compound & space group & system & method & remark & result \\
\hline
Ca$_2$Rh$_4$BiAs$_3$ & P$\bar{4}$m2 & - & ML-DFT (r2SCAN) & - & plasma frequency 3.5 eV \\
Gd$_2$S$_3$ & C2/m & - & ML-r²SCAN+rVV10 & - & bulk modulus 60 GPa \\
Ni$_4$W$_3$TeO$_{16}$ (001) & C2 & - & ML-DFT (r2SCAN) & - & surface energy 0.8 J/m2 \\
Y$_2$PtSe & Cmcm & - & ML-r²SCAN+rVV10 & without LO-TO splitting & highest zone-center phonon frequency 198 cm-1 \\
HgZn$_2$O$_3$ (10$\bar{1}$1) & R$\bar{3}$m & from the bulk band edges & ML-DFT (r2SCAN) & - & ionization energy 5.6 eV \\
SrAgZn$_2$Si & Imm2 & - & ML-DFT (r2SCAN) & - & formation energy -0.3 eV/atom \\
Co$_3$Ga$_2$Sn & P4/nmm & - & ML-DFT (r2SCAN) & - & predicted band gap 0.0 eV \\
monolayer SnO on ZrSiS & - & - & ML-r²SCAN+rVV10 & - & unrelaxed work of separation 0.3 J/m² \\
YSb (100)/rhombohedral CuAlO$_2$ (01$\bar{1}$2) & - & - & ML-r²SCAN+rVV10 & this method failed a lab check & work of separation 0.8 J/m² \\
SrIn$_2$AsP (0001) & P6$_3$mc & from the bulk band edges & ML-r²SCAN+rVV10 & - & ionization energy 4.6 eV \\
Ba$_4$PdZn$_2$Al & R$\bar{3}$m & - & ML-DFT (r2SCAN) & - & bulk modulus 22 GPa \\
ScAlO$_3$ & Pm$\bar{3}$m & O vacancy diffusion, ion charge: -2, path: the easiest & ML-r²SCAN on a learned potential's paths & - & migration barrier 0.7 eV \\
TmAgSe$_2$ & P$\bar{3}$m1 & - & ML-r²SCAN+rVV10 & - & mean electron effective mass 0.5 m_e \\
HfRh on GaN(10-10) & - & - & ML-r²SCAN with HSE06 band edges & this method failed a lab check & electron barrier 0.7 eV \\
Pb$_3$Ga$_3$Ge$_2$SbO$_{14}$ & P321 & - & ML-DFT (r2SCAN) & - & formation energy -1.8 eV/atom \\
a-As$_{58}$S$_{42}$ & - & - & ML-r²SCAN+D3 & a learned potential made the glass & predicted gap without tail states 1.8 eV \\
PrPt$_2$ (110) on an AgInS$_2$ (110) substrate & - & - & ML-r²SCAN+rVV10 with HSE06 band edges & this method failed a lab check; 4f levels left out & electron barrier 0.0 eV \\
OsZnSi & Fdd2 & - & ML-r²SCAN and r²SCAN+rVV10 & - & static dielectric constant 42 \\
GdTiSiO$_5$ & Pbam & - & ML-hybrid DFT (HSE06) & - & predicted band gap 2.6 eV \\
ScNiGa$_2$/AlN (000$\bar{1}$) Schottky contact & - & - & ML-DFT (r2SCAN) & - & interface energy 1.6 J/m² \\
La$_2$DySc$_4$BiO$_{12}$ & Cm & - & ML-hybrid DFT (HSE06) & 4f levels left out & predicted band gap 4.7 eV \\
Hf$_3$Pd/Al$_2$O$_3$ interface & - & - & ML-DFT (r2SCAN) & a learned potential made the glass & unrelaxed work of separation 3.5 J/m² \\
Ti & P6$_3$/mmc & dilute limit of As doping & ML-DFT (r2SCAN) & - & heat of solution from its element -1.7 eV \\
Nb$_6$PtSc & Pm$\bar{3}$ & - & ML-DFT (r2SCAN) & - & plasma frequency 3.4 eV \\
Xe (100) covered by GaSb (100) & - & - & ML-r²SCAN+rVV10 with HSE06 band edges & - & valence offset (film less substrate) 3.8 eV \\
RbSbF6 & R-3 & Sb on Rb's site & ML-r²SCAN with HSE06 band edges & further charges may be stable & transition level above valence band (0/-1) 6.3 eV \\
Pt (100) on a Ca$_4$As$_2$O (101) substrate & - & - & ML-r²SCAN+rVV10 with HSE06 band edges & this method failed a lab check & electron barrier 0.8 eV \\
Pcca BiGaO3(001) on I4mm BaSrTi2O6(100) [perovskite (110)] & - & - & ML-r²SCAN+rVV10 & this method failed a lab check & work of separation 1.8 J/m² \\
Li3Co4FeNi3CuAl4 & P-43m & - & ML-DFT (r2SCAN) & - & formation energy -0.2 eV/atom \\
CoIn$_2$TeO$_8$ (131) & Cmmm & - & ML-DFT (r2SCAN) & - & adsorption energy of OOH by r2SCAN 3.7 eV \\
BaYO(BO3) & Cmc21 & - & ML-hybrid DFT (HSE06) & - & predicted band gap 5.6 eV \\
Mg30SrCoO32 & P4/mmm & - & ML-r²SCAN+U & - & shear modulus 124 GPa \\